Properties predicted by machine learning for materials that may not exist (not first-principles results).

Al4 Pd1 Rh3 Sr2 (space group R3m, No. 160) by ML-DFT (r2SCAN) -> −Re(ε)/Im(ε) at a wavelength of 633 nm 0.49
Mg3Pd12Pt (space group P4/mmm) by ML-DFT (r2SCAN) -> −Re(ε)/Im(ε) at a wavelength of 633 nm 0.70
Cs5 O1 (space group Pmmn, No. 59) by ML-DFT (r2SCAN) -> −Re(ε)/Im(ε) at a wavelength of 633 nm 0.43
CdIn (space group P4/nmm) by ML-DFT (r2SCAN) -> −Re(ε)/Im(ε) at a wavelength of 633 nm 1.60
In9 Mg3 Pd2 (space group Immm, No. 71) by ML-DFT (r2SCAN) -> −Re(ε)/Im(ε) at a wavelength of 633 nm 0.68
Cu3 Mg2 Pd1 Pt2 Y2 (space group I23, No. 197) by ML-DFT (r2SCAN) -> −Re(ε)/Im(ε) at a wavelength of 633 nm 0.58
Pt2 Sc3 Y2 (space group C2/m, No. 12) by ML-DFT (r2SCAN) -> −Re(ε)/Im(ε) at a wavelength of 633 nm 0.17
Y3Tl5 (space group Cmcm) by ML-DFT (r2SCAN) -> −Re(ε)/Im(ε) at a wavelength of 633 nm 0.26
Ni6 Sc1 Zn6 (space group Immm, No. 71) by ML-DFT (r2SCAN) -> −Re(ε)/Im(ε) at a wavelength of 633 nm 0.61
Ag1 Ba2 Sn7 (space group P-4m2, No. 115) by ML-DFT (r2SCAN) -> −Re(ε)/Im(ε) at a wavelength of 633 nm 0.15
Ba4GaSb (space group Fm-3m) by ML-DFT (r2SCAN) -> −Re(ε)/Im(ε) at a wavelength of 633 nm 0.01
Sc2MgTi9 (space group P4/mmm) by ML-DFT (r2SCAN) -> −Re(ε)/Im(ε) at a wavelength of 633 nm 0.14